Properties predicted by machine learning for real and hypothetical materials.

We ran ML-r2SCAN+rVV10 on the (001) surface plane of zinc metavanadate (C2/m, monoclinic) and found that its surface energy is 0.75 J/m2.
We ran ML-r2SCAN on the (105) surface plane of VW3 (Immm, orthorhombic) and found that its surface energy is 3.67 J/m2.